ML estimates for materials that may not exist

Ge3N4 (Fd-3m), Al on N's site
functional: ML-HSE06
remark: further charges may be stable
(1+/0) CTL above the VBM: 2.59 eV

Ag1 Cs1 O1 (I4/mmm, tetragonal), chlorine on the oxygen site
functional: ML-HSE06
remark: further charges may be stable
(1+/0) CTL above the VBM: 1.92 eV

Mg2Zn2As6SN12 (Pm), interstitial S
functional: ML-r2SCAN with HSE06 band edges
remark: further charges may be stable
(1+/0) CTL above the VBM: 1.09 eV

Gd6 La1 N10 Na1 Zr2 (P-6m2, hexagonal), molybdenum on the gadolinium site
functional: ML-r2SCAN with HSE06 band edges
remark: further charges may be stable
(1+/0) CTL above the VBM: 1.22 eV

cubic HfW2O8, fluorine on the oxygen site
functional: ML-r2SCAN with HSE06 band edges
remark: further charges may be stable
(1+/0) CTL above the VBM: 4.03 eV

Ca2 Ge3 O8 (C2/m, monoclinic), iron on the calcium site
functional: ML-HSE06
remark: further charges may be stable
(1+/0) CTL above the VBM: 2.38 eV

Pt1 Se1 Sn1 (Pca2_1, orthorhombic), fluorine on the selenium site
functional: ML-HSE06
remark: further charges may be stable
(1+/0) CTL above the VBM: 0.60 eV

Cd2TiO4 (Pnma), interstitial O
functional: ML-r2SCAN with HSE06 band edges
remark: further charges may be stable
(1+/0) CTL above the VBM: 0.90 eV

Cs1 O2 Sc1 (R-3m, rhombohedral), oxygen self-interstitial
functional: ML-HSE06
remark: further charges may be stable
(1+/0) CTL above the VBM: 0.62 eV

As4 Ba3 Si2 (C2/c, monoclinic), molybdenum on the arsenic site
functional: ML-HSE06
remark: further charges may be stable
(1+/0) CTL above the VBM: 0.55 eV

Ag1 Cd1 Cu1 Se4 Si1 (I-4, tetragonal), iron on the cadmium site
functional: ML-r2SCAN with HSE06 band edges
remark: further charges may be stable
(1+/0) CTL above the VBM: 0.25 eV

Ra1 S3 Zr1 (Pnma, orthorhombic), antisite zirconium on the radium sublattice
functional: ML-HSE06
remark: further charges may be stable
(1+/0) CTL above the VBM: 1.83 eV